{"compound": "Ni2GeS2", "space_group": "#194", "system": "single Ge ↔ S site swap, charge: 0", "method": "ML-r2SCAN+rVV10", "formation energy of a pair of neighbouring anti-site defects [eV]": 2.3}
{"compound": "non-crystalline Ti29Ba4.9Sn1O65", "method": "ML-r2SCAN+rVV10", "remark": "a learned potential made the glass", "per-atom formation energy [eV atom⁻¹]": -3.3}
{"compound": "AlGe2Bi3Te6Se6", "space_group": "P-3", "system": "Bi vacancy, in the growth that favours it most", "method": "ML-r2SCAN+rVV10 with HSE06 band edges", "remark": "further charges may be stable", "midgap formation energy [eV]": 1.1}
{"compound": "Ti4AlN2", "space_group": "P63/mmc", "method": "ML-DFT-r2SCAN", "bulk modulus K [GPa]": 176}
{"compound": "GaAs (110) contacted by LaC2", "method": "ML-r2SCAN with HSE06 band edges", "remark": "this method failed a lab check", "n-type SBH [eV]": 0.5}
{"compound": "Sb2TeSe2", "space_group": "#12", "method": "ML-DFT-r2SCAN", "electronic contribution to the dielectric constant from r2SCAN": 17}
{"compound": "Ca5Ag4Ga", "space_group": "P4/mmm", "method": "ML-r2SCAN+rVV10", "shear modulus μ [GPa]": 20}
{"compound": "Mn2VO4(OH)", "space_group": "#1", "method": "ML-r2SCAN+U", "hole mass [m0]": 7}